CsTcO4 (Pnma), (100) surface
functional: ML-DFT (r2SCAN)
VBM depth below vacuum: 7.3 eV

LiCaLaN2 (P21/c), (100) surface
functional: ML-DFT (r2SCAN)
VBM depth below vacuum: 2.4 eV

SbI (antimony monoiodide) (C2/m), (100) surface
functional: ML-r2SCAN+rVV10
VBM depth below vacuum: 5.5 eV

La2Ti3O9 (P-3c1), (01-12) surface
functional: ML-DFT (r2SCAN)
VBM depth below vacuum: 6.4 eV

Mn$_2$Sn$_3$O$_8$(100) (C2/m)
functional: ML-r2SCAN+U
VBM depth below vacuum: 4.9 eV

MgMnSnO4 (Pnma), (100) surface
functional: ML-r2SCAN+U+rVV10
VBM depth below vacuum: 4.3 eV

SiAs$_2$S$_5$(010) (P2$_1$/c)
functional: ML-DFT (r2SCAN)
VBM depth below vacuum: 6.3 eV

LaYSb2Se6 (Pmn21), (120) surface
functional: ML-DFT (r2SCAN)
VBM depth below vacuum: 5.3 eV

BeCuF$_4$(001) (Pmmn)
functional: ML-DFT (r2SCAN)
VBM depth below vacuum: 8.0 eV

Ba$_2$Ta$_2$O$_7$(001) (Cmcm)
functional: ML-r2SCAN+rVV10
VBM depth below vacuum: 6.0 eV

ordered Sr$_{1.5}$Ca$_{0.5}$SiO$_4$(310) (C2/c)
functional: ML-DFT (r2SCAN)
VBM depth below vacuum: 5.4 eV

CrAgPbCO$_2$F$_5$(01$\bar{1}$) (P$\bar{1}$)
functional: ML-DFT (r2SCAN)
VBM depth below vacuum: 6.7 eV

Li$_5$Mn$_5$O$_{12}$(001) (C2/m)
functional: ML-r2SCAN+U
VBM depth below vacuum: 4.1 eV

Y$_2$Si$_2$O$_7$ (yttrium disilicate) (P$\bar{1}$), (021) surface
functional: ML-DFT (r2SCAN)
VBM depth below vacuum: 6.9 eV

AlTaWO7 (C2/m), (100) surface
functional: ML-DFT (r2SCAN)
VBM depth below vacuum: 8.3 eV

BaThWN$_4$(10$\bar{2}$) (P2$_1$/m)
functional: ML-r2SCAN+rVV10
VBM depth below vacuum: 3.4 eV

Lu$_2$TiS$_5$(310) (C2/m)
functional: ML-r2SCAN+rVV10
VBM depth below vacuum: 6.1 eV

Fr$_2$GeP$_2$(120) (Ibam)
functional: ML-r2SCAN+rVV10
VBM depth below vacuum: 2.3 eV

CaMoO$_4$ (calcium molybdate) (I4$_1$/amd), (101) surface
functional: ML-DFT (r2SCAN)
VBM depth below vacuum: 6.6 eV

Ba8Sr2Co3AuO16 (I4/mmm), (109) surface
functional: ML-DFT (r2SCAN)
VBM depth below vacuum: 3.1 eV

RaO (P63/mmc), (0001) surface
functional: ML-DFT (r2SCAN)
VBM depth below vacuum: 2.9 eV

Na$_3$TaSe$_4$(010) (C2/c)
functional: ML-r2SCAN+rVV10
VBM depth below vacuum: 5.1 eV

SeI (C2/m), (001) surface
functional: ML-r2SCAN+rVV10
VBM depth below vacuum: 5.9 eV

Ag$_3$Ca$_2$SbO$_6$(01$\bar{1}$2) (R$\bar{3}$c)
functional: ML-DFT (r2SCAN)
VBM depth below vacuum: 5.1 eV